Rough figures, taken from calculations and perturbed at random.

Approximate hybrid DFT (HSE06) puts the binding energy (> 0 is attractive) for neutral defects for the (B_Si–P_Si) defect complex in 4H-SiC (P63mc, hexagonal) at about 3.1 eV.
Approximate DFT (r2SCAN) binding energy (> 0 is attractive) for Va_O^{2+} + Va_Ti^{4-} ⇌ (Va_O–Va_Ti)^{2-} for the (Va_O–Va_Ti) defect complex in anatase TiO2: 1.4 eV.
For substitutional Sn on Ge or Si sites at the Ge/Si(111) interface (1.95×10¹⁴ atoms/cm²), the approximate DFT (r2SCAN) solute segregation energy ΔE_seg referenced to a bulk-like site in Si is -0.07 eV.
Question: For the point defect Va_Al in α-Al2O3 (remark: v_Al can rearrange into a lower defect), what is the charge-state transition level (2-/3-) under the CBM in approximate hybrid DFT (HSE06)? Answer: 6.22 eV.
In this work, the shift in the Schottky barrier for electrons for P_Si at the a-Ti0.33(Si,Ge)0.67/Si0.5Ge0.5 contact (sample 2, plane 1, site 1, neighbours: 2 Ge, 2 Si) at the approximate r2SCAN (VASP, unrelaxed) level is about -0.24 eV.
With exchange and correlation described by approximate DFT (r2SCAN), the grain boundary segregation free energy for Sn in Ni at 400 K is -0.8 eV.
The approximate HSE06 (Ansatz, on a learned potential's structure, coarse mesh) result for the average segregation energy per defect of a Σ27(552) Mo GB with S_i in cavity 1 is -3.22 eV.
Checked the approximate DFT (r2SCAN) metastable charge-state transition level (0/-) referenced to the VBM for the (Ta_Hf–N_i) defect complex in m-HfO2 (remark: Ta_Hf–N_i can rearrange into a lower defect) and got 3.42 eV.
As for the Ga-for-Si substitution at plane 3, site 1 (4-fold coordinated by Si) in a-Ti0.50Si0.50-on-Si contact sample 2, the shift in the Schottky barrier for electrons with approximate r2SCAN (Ansatz, on VASP's structure, k points: 4) comes out at about 0.3 eV.
In approximate hybrid DFT (HSE06), the binding energy (> 0 is attractive) for H_i^{+} + O_i^{0} ⇌ (H_i–O_i)^{+} associated with interstitial H next to interstitial O in HfO2 (Pca21) is about -0.19 eV.
